Surrogate-model predictions

R3m Ga3PO7(11-20) on F-43m InSb(110) by surrogate r2SCAN+rVV10 -> ideal work of separation 1.53 J m⁻²
Pnma NiGe(001) on Fm-3m Th(100) by surrogate r2SCAN+rVV10 -> ideal work of separation 3.33 J m⁻²
cubic RbAu(110) grown on trigonal Ba5Nb4O15(0001) by surrogate r2SCAN+rVV10 -> ideal work of separation 0.64 J m⁻²
cubic V(111) grown on cubic DyH2(111) by surrogate r2SCAN+rVV10 -> ideal work of separation 2.52 J m⁻²
monoclinic HfSe3(001) grown on orthorhombic BaPdS2(110) by surrogate r2SCAN+rVV10 -> ideal work of separation 0.4 J m⁻²
cubic MgS(100) grown on orthorhombic Y3TaO7(010) by surrogate r2SCAN+rVV10 -> ideal work of separation 0.84 J m⁻²
cubic YPt3(110) grown on trigonal Cs2PtC2(10-10) by surrogate r2SCAN+rVV10 (remark: this method failed a lab check: work of separation) -> ideal work of separation 0.85 J m⁻²
hexagonal Nb2AlC(10-10) grown on cubic Nb(100) by surrogate r2SCAN+rVV10 -> ideal work of separation 3.24 J m⁻²